Properties predicted by machine learning for known or invented materials (not calculations)

c-BN (100)/cubic SrMnO3 (100) interface; ML-r2SCAN+rVV10 with HSE06 band edges; valence offset (film less substrate): 0.45 eV
tetragonal MgH2 (100)/cubic InSb (110) interface; ML-r2SCAN+rVV10 with HSE06 band edges; valence offset (film less substrate): -2.91 eV